Approximate values from a learned model for materials that may not exist (not simulated directly).

With ML-HSE06, we obtain for RuPdF₆ (space group R3̄, no. 148) an electronic part of the relative permittivity (εel) of 3.34.
With ML-r2SCAN, we obtain for Y6AgAu5 (space group R3m) a bulk elastic modulus of 87 GPa.
Calculations on a dilute Ta impurity in iridium (Ir) (space group Fm3̄m, no. 225) with ML-r2SCAN yield a dissolution energy from the elemental solute of -2.35 eV.
Calculations on H in an interstitial position (Hᵢ) in ordered In₀.₇₅Ga₀.₂₅Sb (space group P4̄3m, no. 215) with an ML model of the study of a defect (r²SCAN+rVV10, against HSE06's band edges) (remark: further charges may be stable) yield a defect formation energy (DFE) with EF at the center of the band gap, under defect-favoring growth conditions of 1.73 eV.
Calculations on F on O's site in PdSeO4 (space group C2/c) with ML-r²SCAN with HSE06 band edges (remark: further charges may be stable) yield a (-/0) thermodynamic transition level above the valence band edge of 1.50 eV.
Calculations on the NbAg₂KO₄ (120) surface (space group Ama2, no. 40) with ML-r²SCAN+rVV10 yield a specific surface energy of 0.56 J m-2.
With ML-r2SCAN, we obtain for GaCo₈ (space group I4/mmm, no. 139) a heat of formation of -0.02 eV per atom.
With ML-r2SCAN, we obtain for the SrGe₃Se₄ (011̄8) surface (space group R3̄m, no. 166) an ionization potential (IP) of 4.22 eV.
With ML-r2SCAN, we obtain for amorphous W67Bi17Se16 oxide (remark: a learned potential made the glass) a static k value of 13.3.
Calculations on the La₂CrSrO₇ (1̄11) surface (space group P1̄, no. 2) (from the bulk band edges) with ML-HSE06 yield an ionization potential (IP) of 6.77 eV.
With ML-r2SCAN, we obtain for AgCs₃O (space group P6₃/mmc, no. 194) an optical dielectric constant calculated with r2SCAN of 4.37.
Calculations on ZrO₂ with a Pb₃Be metal gate with ML-r2SCAN (remark: a learned potential made the glass) yield a work of separation with slabs frozen at the interface geometry of 0.97 J m-2.